Machine-learning estimates for materials that may not exist (not calculations):

When Pm-3m TbHg(110) on P41212 TeO2(101) is calculated with ML-r2SCAN+rVV10 with HSE06 band edges (remark: this method failed a lab check; 4f levels left out), the Schottky barrier to the conduction band is 1.07 eV. When the (114) surface of Li3InSe2Cl2 [P-4m2] is calculated with ML-r2SCAN+rVV10, the ionisation energy is 6.08 eV. When SiLaOxNy glass (Si:La = 65:35, O:N = 93:7) is calculated with ML-r2SCAN (remark: a learned potential made the glass), the form. energy is -3.07 eV atom⁻¹. When the Sr₀.₅Pb₀.₅SnO₃–Ba₀.₅Sr₀.₅TiO₃ heterointerface on NaSbO₃(001) is calculated with an ML model of a dielectric-dependent hybrid + SOC (remark: this method failed a lab check), the conduction band step from Sr₀.₅Pb₀.₅SnO₃ to Ba₀.₅Sr₀.₅TiO₃ is -0.52 eV. When Hf₀.₆₅Ba₀.₁₉Mg₀.₁₆O₁.₆₅ glass is calculated with ML-r2SCAN with HSE06's shift (remark: a learned potential made the glass; this method failed a lab check), the estimated Tauc gap energy ET is 5.51 eV. When ZnV2O6 [Cc] is calculated with ML-HSE06, the optical permittivity ε_opt is 4.18. We ran ML-HSE06 + SOC on the AlGaSb (Al fraction 0.375)–GaSb heterointerface on InP(001) (remark: this method failed a lab check) and found that its conduction band step from Al₀.₃₇₅Ga₀.₆₂₅Sb to GaSb is -0.03 eV. We ran ML-r2SCAN on a neutral O vacancy in BaTa2Sb6O12 [P-4m2] (O-rich) and found that its E_form is 3.91 eV. When the Mg-Co-Ga compound MgCoGa₂ [I4/mmm, #139] is calculated with ML-r2SCAN+rVV10, the E_f is -0.08 eV atom⁻¹. When B₂O₃(011̄1) covered by Sn(100) is calculated with ML-r2SCAN+rVV10 with HSE06 band edges, the Schottky barrier to the conduction band is 3.02 eV. When Ti₃SiC₂ deposited on AlGaN₂(0001) is calculated with ML-r2SCAN with HSE06 band edges (remark: this method failed a lab check), the Schottky barrier to the conduction band is 2.16 eV. When gold in tantalum at 600 K is calculated with ML-r2SCAN, the grain boundary segregation free energy is -0.55 eV. When the P6₃mc CdS(112̄0)/Pbcm TlF(100) interface is calculated with ML-r2SCAN+rVV10 with HSE06 band edges, the valence band step from TlF to CdS is -0.03 eV. We ran ML-r2SCAN on BeZn₂(VO₄)₂ [P2₁/c, #14] and found that its effective mass (holes) is 4.8 m_0. We ran ML-r2SCAN+D3 on Si₀.₁₇Se₀.₆₁S₀.₂₂ glass (remark: a learned potential made the glass) and found that its estimated energy gap excluding band tails is 2.00 eV. When ordered Ca₀.₅Sr₀.₅F₂ [I4₁/a, #88] is calculated with ML-r2SCAN, the high-frequency dielectric constant ε∞ (r2SCAN) is 2.18. When Si0.34375Ge0.65625/In0.3125Al0.0625Ga0.625P on In0.25Al0.75P(001) is calculated with ML-HSE06 + SOC (remark: this method failed a lab check), the conduction band step from Si₀.₃₄₃₇₅Ge₀.₆₅₆₂₅ to In₀.₃₁₂₅Al₀.₀₆₂₅Ga₀.₆₂₅P is 0.26 eV. We ran ML-r2SCAN with hybrid band edges on amorphous Ta0.8Si0.2O1.46N0.63 on GaP (remark: a learned potential made the glass; this method failed a lab check) and found that its conduction band step from GaP to Ta₀.₈Si₀.₂O₁.₄₆N₀.₆₃ is 0.38 eV. When Sc₂InN₂ (scandium indium nitride) [Immm, #71] is calculated with ML-r2SCAN, the estimated E_gap is 0.00 eV. When Ta₀.₄₄Si₀.₃₆Ba₀.₂O₂.₀₂ glass is calculated with ML-r2SCAN+rVV10 (remark: a learned potential made the glass), the energy of formation from the elements is -3.10 eV atom⁻¹. When B-terminated AlB₂(101̄4) covered by TiN(001) is calculated with ML-r2SCAN+rVV10 (remark: this method failed a lab check), the interfacial cleavage energy is 1.66 J/m^2. We ran ML-r2SCAN+rVV10 on SiMgOxNy glass (Si:Mg = 78:22, O:N = 20:80) (remark: a learned potential made the glass) and found that its Young's modulus of elasticity is 203 GPa. We ran ML-r2SCAN on a (101̄1)-oriented surface of Ca-Mg-Al compound Ca₂Mg₃Al [R3̄m, #166] and found that its work function φ is 2.92 eV. We ran ML-r2SCAN on Ni3Sn7 [Im-3m] and found that its resistivity ρ at 300 K is 28.0 uOhm cm.